Estimates, from a fitted model

ML-estimated incompressibility [GPa]:
ordered WTe0.5Se1.5, 50
CdEr2F10K2, 57
SSe9Sn4W3, 37.6
Cu2.9492Al0.8724Ga0.0364Be0.142, 130
AsPd, 120
Ce2Mg8Rh, 45.6
La2Fe0.99Co0.01N4.15, 137
TiC0.7736N0.1934, 250
Fe0.823V0.2Sb, 90
Nd0.96Tb0.04B3O6, 137
AlPrSb, 66
Lu2O7Pt2, 224
Ti0.96V0.04B1.97, 250
In4B2O9, 161
Cs2Ga3, 22.7
As2O7Si, 83
GeSb2Zn, 57
Pb0.89Mo5C2.11, 238
CeMoS6SbSr, 48.3
GdRhSb5, 79
RhAsO4, 126
HoO, 149
SiTa3, 210
Al2CV3, 174
As2Se5, 13.6
Ba6Cr2Ge2Na2O17, 69
GeSbV3, 122
CeCu0.1Au1.9Si2, 111
Rh4Sb12Sm, 97
monoclinic O5TeZr2 (P21/c), 117
LaPd2Pt2, 152
cubic CoCu (Fm-3m), 154